Provenance: each value below was estimated by a machine-learned model emulating the named method, and none was calculated or measured. Some random noise has been added.

Here the complex binding energy (neutral pair from neutral constituents, energy released on pairing) for the N–Zr complex (N_As–Zrᵢ) in zinc blende GaAs is given by surrogate DFT-HSE06 as 1.45 eV.
The table lists the surrogate DFT-HSE06 pairing energy (positive if bound) for neutral pair from neutral constituents for a germanium monovacancy complexed with interstitial chlorine in α-quartz germanium(IV) oxide as 5.74 eV.
What does surrogate DFT-HSE06 give for the binding energy (positive if they attract) (between neutral defects) of a vacancy of La next to Br on O's site in rhombohedral LaAlO3 (R-3c)? 6.0 eV.
Based on surrogate DFT-HSE06, the binding energy (positive if they attract) (between neutral defects) for Sr on Zn's site next to interstitial Mn in wurtzite ZnO (P63mc) is estimated at 0.8 eV.
The short answer is that the surrogate DFT-HSE06 binding energy (positive if they attract) (between neutral defects) for a defect pair of an As vacancy and Zn incorporated on the B sublattice in cubic BAs is 2.4 eV.
With the surrogate DFT-HSE06 functional, the binding energy (positive if they attract) (between neutral defects) for the zinc–vacancy complex (Zn<sub>Al</sub>–V<sub>As</sub>) in zinc blende aluminum arsenide (F-43m, No. 216) works out to 2.5 eV.
Going by surrogate DFT-HSE06, the binding energy of the complex (> 0 is attractive) for neutral pair from neutral constituents for the Zr_i–B_Ge center in tetragonal GeO2 should be 7.30 eV.
